However they are worded, all statements below give machine-learned estimates of the named method's results, not calculations or measurements. Some random noise has been added.

Method: ML-estimated hybrid DFT (HSE06); property: E_bind (positive means attraction) for neutral defects; structure: a substitutional Ta impurity at the Al site complexed with a substitutional As impurity at the N site in wurtzite AlN (P63mc); value: 0.4 eV.
Within ML-estimated hybrid DFT (HSE06), the binding energy (positive if they attract) (between neutral defects) for Zr at an interstitial site complexed with Mo at an interstitial site in germanium comes to 1.4 eV.
In ML-estimated hybrid DFT (HSE06), the association energy (positive = bound) for neutral pair from neutral constituents associated with the Cl-Ta pair (Cl_P–Taᵢ) in InP is about 0.7 eV.
For a system consisting of a vacancy–C defect pair (Vac_Cd–C_Cd) in cadmium telluride, the ML-estimated hybrid DFT (HSE06) binding energy (positive if they attract) (between neutral defects) is about 1.1 eV.
Using ML-estimated hybrid DFT (HSE06), we find that the pairing energy (neutral pair from neutral constituents, positive means attraction) for Bi on Si's site next to Sc on Ge's site in zinc-blende SiGe (F-43m, an ordered alloy) is 2.14 eV.
Modelling the Bi_Ge substitutional defect at the interface between Ti2Ga3 and Ge(111) (remark: an idealized interface) with ML-estimated DFT (r2SCAN), one finds that the bulk-to-interface transfer energy (dopant energy at the best interface site minus that in the semiconductor) is about -1.5 eV.
[ML-estimated DFT (r2SCAN)] The segregation energy (dopant energy at the best interface site minus that inside the semiconductor) for Zr2Si (relaxed from COD 2310931) on Si(111) with Ge at a site normally held by Si at the interface (remark: an idealized interface) is 0.1 eV.
We consider the Li adatom trapped at a vacancy left by a missing Mo atom in 1L-MoTe2, for which the ML-estimated hybrid DFT (HSE06) defect binding energy (pair and separate parts all uncharged, positive means bound) is 2.2 eV.
For the Li_i defect held at the vacancy-centred Zn4V cluster in diamond-cubic germanium, we find the ML-estimated hybrid DFT (HSE06) neutral-interstitial binding energy to be 1.3 eV.
Within ML-estimated DFT (r2SCAN), the impurity-modified work of separation for the Nb(110)/CrB-type NbB(111) boundary decorated with 2.4e14 atoms/cm² of C (remark: not checked against measurements) comes to 3.9 J/m².
If you need the interfacial segregation energy (energy at the preferred interface site, taking the semiconductor interior as zero) for Au at an interstitial site at the interface between Rh (fcc) and Si(111) (remark: an idealized interface), ML-estimated DFT (r2SCAN) gives -2.24 eV.
The entry for Cl on O's site next to Mn on Ce's site in ceria (CeO2) (Fm-3m) records the ML-estimated hybrid DFT (HSE06) binding energy (positive if they attract) (between neutral defects) as 2.2 eV.
At the ML-estimated DFT (r2SCAN) level, the relaxed film-substrate work of separation for Sr(111) in contact with ζ-Fe2N-type V2C(111) across an interface containing H at 9.7 atoms per nm² (remark: not checked against measurements) is about 1.47 J/m².
We report the ML-estimated DFT (r2SCAN) segregation energy (best interface site versus semiconductor bulk, negative values favour pile-up) for the Ba/Si(100) heterointerface hosting the Cr_i defect (remark: an idealized interface) as -1.30 eV.
Here the E$_{bind}$ for neutral defects (positive means attraction) for Ta on Ge's site next to interstitial Na in zinc-blende SiGe (F-43m, an ordered alloy) is given by ML-estimated hybrid DFT (HSE06) as about 0.46 eV.
